Zr in P63/mmc, dilute Si solute | ML-r2SCAN | heat of solution ΔH_sol from the pure element: -1.0 eV